# Machine-learning estimates

crystal, space group, system, theory, "defect's deepest level, from the nearer band edge [eV]"
ordered CuIn0.5Al0.5Se0.5S1.5, P1, phosphorus on the sulfur site, "ML-r2SCAN, against HSE06's band edges", 0.65
ordered BeTe0.75Se0.25, P-43m, interstitial iridium, "ML-r2SCAN+rVV10, against HSE06's band edges", 1.07
Ga4TiO8, C2/m, interstitial beryllium, "ML-r2SCAN, against HSE06's band edges", 0.70
Pb3O4, P42/mbc, interstitial H, "ML-r2SCAN, against HSE06's band edges", 0.402
BeAl2O4, Fd-3m, interstitial hydrogen, "ML-r2SCAN+rVV10, against HSE06's band edges", 3.12
Ra5Si2N6, P212121, potassium on the radium site, "ML-r2SCAN, against HSE06's band edges", 0.52
SiC, F-43m, iron on the silicon site, "ML-r2SCAN, against HSE06's band edges", 0.87
Tl3CdICl4, C2/m, sulfur on the chlorine site, "ML-r2SCAN+rVV10, against HSE06's band edges", 0.68
Ba3SnO4, Pmn21, tungsten on the tin site, "ML-r2SCAN, against HSE06's band edges", 1.17
ordered Mg0.75Cd0.25Te, P-43m, interstitial iron, "ML-r2SCAN+rVV10, against HSE06's band edges", 0.84
MgBeSi2P4, I-4, gallium on the silicon site, "ML-r2SCAN, against HSE06's band edges", 0.305
Ba5Sb2O2, Ima2, nitrogen on the oxygen site, "ML-r2SCAN+rVV10, against HSE06's band edges", 0.49
Sr3Ga3Ge2TaO14, P321, interstitial gold, "ML-r2SCAN, against HSE06's band edges", 1.72
ordered CdTe0.5Se0.5, P-4m2, carbon on the tellurium site, "ML-r2SCAN+rVV10, against HSE06's band edges", 0.488
BaPbTi2O6, I4mm, nitrogen on the oxygen site, "ML-r2SCAN, against HSE06's band edges", 1.10
ordered Li4Mg1.5Zn1.5S5, Pmm2, silicon on the sulfur site, "ML-r2SCAN, against HSE06's band edges", 1.73
Ba3AlSb2P, Cmce, nickel on the aluminum site, "ML-r2SCAN+rVV10, against HSE06's band edges", 0.438
Be2Si2SbAs3, C2, interstitial N, "ML-r2SCAN, against HSE06's band edges", 0.463
Al2CS, Pna21, B on C's site, "ML-r2SCAN+rVV10, against HSE06's band edges", 1.43
AgHgGaS3, Cm, phosphorus on the sulfur site, "ML-r2SCAN+rVV10, against HSE06's band edges", 0.347
C2F4, P21/c, interstitial copper, "ML-r2SCAN+rVV10, against HSE06's band edges", 2.08
AgCa2NbTe4, P-42m, interstitial hydrogen, "ML-r2SCAN+rVV10, against HSE06's band edges", 0.459
ordered In0.5Al0.5As, P-4m2, iron on the aluminum site, "ML-r2SCAN+rVV10, against HSE06's band edges", 0.52
CaSc2Se4, Fd-3m, interstitial hydrogen, "ML-r2SCAN+rVV10, against HSE06's band edges", 0.82